Estimated by a model fitted to DFT

At the ML-predicted r²SCAN+rVV10 level, hexagonal BaAg5(0001) grown on hexagonal Pr(0001) shows a work per unit area to separate the interface into two free surfaces of 1.95 J/m^2.
At the ML-predicted r²SCAN+rVV10 level, Fddd Sc2Se3(001) on Immm Na2PtO2(011) shows a work per unit area to separate the interface into two free surfaces of 0.84 J/m^2.
According to ML-predicted r²SCAN+rVV10, cubic YZn(111) grown on fcc Rh(111) has a work per unit area to separate the interface into two free surfaces of 4.1 J/m^2.
According to ML-predicted r²SCAN+rVV10, Pm-3m FeNi3(100) on F-43m CdS(110) (remark: this method failed a lab check: work of separation) has a work per unit area to separate the interface into two free surfaces of 2.17 J/m^2.
According to ML-predicted r²SCAN+rVV10, CsCl-type NdZn(110) grown on L10 NbIr(101) has a work per unit area to separate the interface into two free surfaces of 3.11 J/m^2.
At the ML-predicted r²SCAN+rVV10 level, Pm-3n Nb3Au(100) on Fm-3m CdO(100) (remark: this method failed a lab check: work of separation) shows a work per unit area to separate the interface into two free surfaces of 2.68 J/m^2.
According to ML-predicted r²SCAN+rVV10, bcc Na(110) grown on hexagonal Zr3Al3C5(0001) has a work per unit area to separate the interface into two free surfaces of 1.23 J/m^2.
According to ML-predicted r²SCAN+rVV10, tetragonal Nb21S8(100) grown on fcc Pb(100) has a work per unit area to separate the interface into two free surfaces of 1.78 J/m^2.
At the ML-predicted r²SCAN+rVV10 level, I4/mcm Ni2B(101) on I41/amd Sn(110) shows a work per unit area to separate the interface into two free surfaces of 2.85 J/m^2.
At the ML-predicted r²SCAN+rVV10 level, half-Heusler LiAlSi(100) grown on orthorhombic CaNb2O4(100) shows a work per unit area to separate the interface into two free surfaces of 1.53 J/m^2.
According to ML-predicted r²SCAN+rVV10, orthorhombic ZnSiN2(100) grown on orthorhombic Na2PtO2(011) has a work per unit area to separate the interface into two free surfaces of 1.64 J/m^2.
At the ML-predicted r²SCAN+rVV10 level, cubic YIr2(100) grown on hexagonal Nb2AlC(0001) shows a work per unit area to separate the interface into two free surfaces of 4.84 J/m^2.
According to ML-predicted r²SCAN+rVV10, cubic AcH2(111) grown on tetragonal Ti2N(210) has a work per unit area to separate the interface into two free surfaces of 1.78 J/m^2.
At the ML-predicted r²SCAN+rVV10 level, I4/mcm Zr2Si(101) on Pm-3m VRh3(110) shows a work per unit area to separate the interface into two free surfaces of 4.77 J/m^2.
At the ML-predicted r²SCAN+rVV10 level, fcc Pd(110) grown on rhombohedral SrNiF6(11-20) (remark: this method failed a lab check: work of separation) shows a work per unit area to separate the interface into two free surfaces of 1.53 J/m^2.
At the ML-predicted r²SCAN+rVV10 level, Chevrel-phase Mo3Te4(11-20) grown on half-Heusler LiZnP(110) (remark: this method failed a lab check: work of separation) shows a work per unit area to separate the interface into two free surfaces of 0.49 J/m^2.